Estimated by a model fitted to DFT

{"formula": "Im-3m W(110) on R-3m Bi(0001)", "xc": "estimated r2SCAN+rVV10", "work of interfacial separation [J/m^2]": 1.5}